Machine-learned estimates follow: all values approximate what the named method would give, and none is a calculation or measurement. Some random noise has been added.

The table lists the ML-HSE complex binding energy (energy released on pairing) for neutral pair from neutral constituents for the arsenic–phosphorus complex (As_{O}–P_{Sc}) in C-type scandium oxide as 4.4 eV.
For the pair binding energy for neutral pair from neutral constituents (positive means attraction) of a defect pair of a beryllium substitutional on boron and niobium at an interstitial site in cubic boron monoarsenide, ML-HSE yields 2.69 eV.
The ML-HSE prediction for the E_bind for neutral pair from neutral constituents (isolated defects minus complex) of a complex of Pt replacing W and C replacing W (Pt_W–C_W) in 2H-tungsten diselenide is 1.7 eV.
The predicted pair binding energy (isolated defects minus complex) for neutral defects for the Sb-Sn pair (Sb(O)–Sn(La)) in hexagonal lanthanum oxide (P-3m1), using ML-HSE, is 3.93 eV.
For interstitial S next to interstitial Ru in monoclinic zirconium dioxide, ML-HSE gives the binding energy (neutral pair from neutral constituents, energy cost of separating the pair) as about 3.6 eV.
